Formula  Space group  System  Theory  Remark  Result
triclinic Cs3Pr3S4Se2  P-1  -  ML-r²SCAN and r²SCAN+rVV10  -  electronic part of the relative permittivity (ε_el) 4.77
a-B0.7K0.24Si0.06O1.29  -  -  ML-r²SCAN+rVV10  a learned potential made the glass  E_form -2.55 eV/atom
In3SbAsP  Cm  -  ML-r²SCAN+rVV10  -  enthalpy of formation -0.27 eV/atom
I4/mmm Mn2Au(001) on F-43m GaSb(110)  -  -  ML-r²SCAN+rVV10 with HSE06 band edges  this method failed a lab check  Schottky barrier height for electrons 0.52 eV
GaTeCl  Pnnm  Zn on Ga's site  ML-HSE06 hybrid DFT  further charges may be stable  (0/−) level relative to the valence band maximum 0.63 eV
monoclinic CdO6Sr2U  P2_1/c  -  ML-r²SCAN+U  without LO-TO splitting  ω_max(Γ) 724 cm-1
rhombohedral AsCaClMg  R-3m  -  ML-r²SCAN and r²SCAN+rVV10  -  low-frequency dielectric constant 10.0
TiSiO3  P21/c  -  ML-r²SCAN+U  -  estimated E_g 1.18 eV
trigonal CdO6TeZr  P312  -  ML-r2SCAN meta-GGA  -  CBM effective mass 0.43 m_0
La3Dy3Cu2Si2S14  P3  -  ML-r²SCAN+rVV10  -  enthalpy of formation -1.84 eV/atom
Ba5Cu2Ga  I4/mcm  -  ML-r2SCAN meta-GGA  -  estimated E_g 0.00 eV
amorphous La47Ni28Al25 oxynitride with 28% N  -  -  ML-r²SCAN+rVV10  a learned potential made the glass  Young's modulus (Y) 89 GPa
Hf3Rh5–silicon(111) interface, with segregated Al  -  -  ML-r²SCAN with HSE06 band edges  this method failed a lab check  Schottky barrier height for electrons 0.61 eV
tetragonal GeO5Sr3  I4/mcm  -  ML-r²SCAN0  without LO-TO splitting  ω_max(Γ) 822 cm-1
monoclinic Ge2La2Si  C2/m  -  ML-r2SCAN meta-GGA  -  shear elastic modulus 36.9 GPa
TlGe3BiS5  R3m  (11-20) surface  ML-r²SCAN+rVV10  -  specific surface energy 0.46 J/m²
a-Ga0.09Sb0.07S0.84  -  -  ML-r²SCAN+D3  a learned potential made the glass  E_form -0.09 eV/atom
CeRhAg  Pnma  -  ML-r2SCAN meta-GGA  -  plasma frequency ω_p 2.41 eV
crystalline Mo3TaN4 on amorphous Al2O3 with 2 O/nm² between them  -  -  ML-r2SCAN meta-GGA  a learned potential made the glass; this method failed a lab check  Φ_m,eff 4.14 eV
hexagonal Mg3Pb3Sc2  P6_3/mcm  -  ML-r2SCAN meta-GGA  -  enthalpy of formation -0.29 eV/atom
hexagonal RuSi  P-6m2  silicon interstitial migration, path: the easiest  ML-r²SCAN on a learned potential's paths  -  migration barrier E_m 0.83 eV
barium stannate/YAlxSc1−xO3 (x = 0.5) heterojunction, (001) orientation, at the in-plane lattice constant of Ba0.5Pb0.5TiO3  -  -  an ML model of a dielectric-dependent hybrid + spin-orbit coupling  this method failed a lab check  conduction-band edge of the second layer above that of the first layer 3.65 eV
monoclinic Au8Mn2Y  C2/m  -  ML-r2SCAN meta-GGA  -  estimated E_g 0.00 eV
CuNiMn2S4  I-42m  (001) surface  ML-r²SCAN+rVV10  -  electron work function 5.99 eV
monoclinic Ca2Mn3NiO6  C2  -  ML-r2SCAN meta-GGA  -  incompressibility 144 GPa
GaAs0.125Sb0.875/InAs0.625P0.375 on GaAs(001)  -  -  ML-HSE06 + spin-orbit coupling  this method failed a lab check  valence-band edge of the first layer above that of the second layer 0.88 eV
a-Ge0.13As0.1Sb0.06Te0.71  -  -  ML-r²SCAN+rVV10  a learned potential made the glass  volumetric mass density 5.52 g cm⁻³
a-Sr0.11Sb0.12Se0.77  -  -  ML-r²SCAN+rVV10  a learned potential made the glass  volumetric mass density 4.70 g cm⁻³
CaZnSnAs2  Cmc21  (010) surface  an ML model of the study of adsorption in HSE06+D4 (starting from r²SCAN's structures)  -  E_ads of CO (HSE06+D4) -0.38 eV
CaCdSe2  P3m1  -  ML-r2SCAN meta-GGA  without LO-TO splitting  ω_max(Γ) 227 cm-1
Na3UO4  I4/mmm  -  ML-r²SCAN+U and HSE06  -  low-frequency dielectric constant 11.8
tetragonal CaFeIrSi2  I-4m2  neutral vacancy on the silicon sublattice (VSi), in the silicon-rich limit  ML-r2SCAN meta-GGA  -  energy of formation 3.03 eV